InₓGa₁₋ₓP (x = 0.5)/Al₀.₄₃₇₅Ga₀.₅₆₂₅As₀.₇₅Sb₀.₂₅ heterojunction on a (001) AlAs₀.₉₃₇₅P₀.₀₆₂₅ substrate by ML-HSE06 + SOC (remark: this method failed a lab check) → conduction-band edge of Al₀.₄₃₇₅Ga₀.₅₆₂₅As₀.₇₅Sb₀.₂₅ above that of In₀.₅Ga₀.₅P 0.2 eV
In₀.₀₆₂₅Al₀.₂₅Ga₀.₆₈₇₅N/In₀.₃₁₂₅Al₀.₅₆₂₅Ga₀.₁₂₅N heterojunction on a (0001) Al₀.₁₈₇₅Ga₀.₈₁₂₅N substrate by ML-HSE06 + SOC (remark: this method failed a lab check) → conduction-band edge of In₀.₃₁₂₅Al₀.₅₆₂₅Ga₀.₁₂₅N above that of In₀.₀₆₂₅Al₀.₂₅Ga₀.₆₈₇₅N -0.4 eV
InₓAl₁₋ₓAs (x = 0.8125)/ZnₓCd₁₋ₓSe (x = 0.5625) heterojunction on a (001) InAs substrate by ML-HSE06 + SOC (remark: this method failed a lab check) → conduction-band edge of Zn₀.₅₆₂₅Cd₀.₄₃₇₅Se above that of In₀.₈₁₂₅Al₀.₁₈₇₅As 0.3 eV
In0.875Ga0.125As/Al0.75Ga0.25As0.5625Sb0.4375 on GaSb(001) by ML-HSE06 + SOC (remark: this method failed a lab check) → conduction-band edge of Al₀.₇₅Ga₀.₂₅As₀.₅₆₂₅Sb₀.₄₃₇₅ above that of In₀.₈₇₅Ga₀.₁₂₅As 1.1 eV
InₓAl₁₋ₓP (x = 0.5)/In₀.₈₁₂₅Ga₀.₁₈₇₅As₀.₈₇₅P₀.₁₂₅ heterojunction on a (001) GaAs substrate by ML-HSE06 + SOC (remark: this method failed a lab check) → conduction-band edge of In₀.₈₁₂₅Ga₀.₁₈₇₅As₀.₈₇₅P₀.₁₂₅ above that of In₀.₅Al₀.₅P -0.6 eV
In0.6875Ga0.3125As/Al0.75Ga0.25As0.375Sb0.625 on In0.25Al0.75As0.5Sb0.5(001) by ML-HSE06 + SOC (remark: this method failed a lab check) → conduction-band edge of Al₀.₇₅Ga₀.₂₅As₀.₃₇₅Sb₀.₆₂₅ above that of In₀.₆₈₇₅Ga₀.₃₁₂₅As 1.2 eV
Si₁₋ₓGeₓ (x = 0.875)/Ge heterojunction on a (001) InP substrate by ML-HSE06 + SOC (remark: this method failed a lab check) → conduction-band edge of Ge above that of Si₀.₁₂₅Ge₀.₈₇₅ 0.0 eV
AlAs₁₋ₓSbₓ (x = 0.375)/In₀.₁₂₅Al₀.₈₇₅As₀.₈₇₅P₀.₁₂₅ heterojunction on a (001) In₀.₆₂₅Ga₀.₃₇₅As substrate by ML-HSE06 + SOC (remark: this method failed a lab check) → conduction-band edge of In₀.₁₂₅Al₀.₈₇₅As₀.₈₇₅P₀.₁₂₅ above that of AlAs₀.₆₂₅Sb₀.₃₇₅ -0.2 eV
In₀.₅Al₀.₁₈₇₅Ga₀.₃₁₂₅As/In₀.₃₇₅Al₀.₅Ga₀.₁₂₅As heterojunction on a (001) GaAs₀.₀₆₂₅Sb₀.₉₃₇₅ substrate by ML-HSE06 + SOC (remark: this method failed a lab check) → conduction-band edge of In₀.₃₇₅Al₀.₅Ga₀.₁₂₅As above that of In₀.₅Al₀.₁₈₇₅Ga₀.₃₁₂₅As 0.3 eV
GaAs/In₀.₂₅Al₀.₇₅As₀.₃₇₅P₀.₆₂₅ heterojunction on a (110) GaAs₀.₅P₀.₅ substrate by ML-HSE06 + SOC (remark: this method failed a lab check) → conduction-band edge of In₀.₂₅Al₀.₇₅As₀.₃₇₅P₀.₆₂₅ above that of GaAs -0.3 eV
ZnSe₁₋ₓTeₓ (x = 0.75)/MgSe heterojunction on a (001) InAs₀.₈₇₅P₀.₁₂₅ substrate by ML-HSE06 + SOC (remark: this method failed a lab check) → conduction-band edge of MgSe above that of ZnSe₀.₂₅Te₀.₇₅ 0.1 eV
ZnS₁₋ₓTeₓ (x = 0.5)/AlₓGa₁₋ₓAs (x = 0.1875) heterojunction on a (001) ZnSe substrate by ML-HSE06 + SOC (remark: this method failed a lab check) → conduction-band edge of Al₀.₁₈₇₅Ga₀.₈₁₂₅As above that of ZnS₀.₅Te₀.₅ -0.3 eV